Surrogate-model predictions

ML-estimated HSE06 gives I on N's site next to Si on B's site in h-BN in P63/mmc (remark: shallow levels aren't counted) a charge transition level (+1/-1) below the conduction band minimum of 0.83 eV. ML-predicted HSE06 predicts that the Cl_C-Cr_i pair in zinc-blende SiC has a defect-pair binding energy for Cl_C(+3) + Cr_i(+1) → Cl_C–Cr_i(+4) of -1.4 eV. ML-predicted HSE06 predicts that a Ba_Hf substitution next to interstitial Li in HfZrO4 in Pc (an ordered alloy) (remark: shallow levels aren't counted) has a transition level for +1/-1 relative to the VBM of 1.4 eV. estimated HSE06 gives a complex of P occupying one Hf site and a single N atom replacing O at nearest-neighbour separation in ferroelectric orthorhombic HfO2 (remark: shallow levels aren't counted) a transition level above valence band (+4/+2) of 1.82 eV. ML-estimated HSE06 gives interstitial Sc with Sc substituting for O as its nearest neighbour in bixbyite Sc2O3 a binding energy of the neutral pair of 3.11 eV. ML-HSE06 predicts that Li on the Si sublattice as a nearest neighbour of Li occupying one Si site in β-Si3N4 (remark: shallow levels aren't counted) has a transition level above valence band (-2/-3) of 2.96 eV. ML-predicted HSE06 gives Na at a Cd site beside C in place of one Cd atom in zinc-blende CdTe (remark: shallow levels aren't counted) a thermodynamic +1/-1 level above the valence band of 1.16 eV. ML-estimated HSE06 predicts that the Na_Si-H_i pair in SiGe, ordered as zinc blende (the real alloy is random) has a defect-pair binding energy for Na_Si(-2) + H_i(+1) → Na_Si–H_i(-1) of 1.5 eV.